Estimated by a model fitted to DFT

{"formula": "FeAs2(001)/Cu2ZnSiTe4(103) stack", "xc": "ML-estimated r²SCAN+rVV10", "separation work [J m-2]": 1.1}
{"formula": "Fm-3m TbTe(100) on P3121 BaZnO2(01-12)", "xc": "ML-estimated r²SCAN+rVV10", "remark": "this method failed a lab check: work of separation", "separation work [J m-2]": 1.1}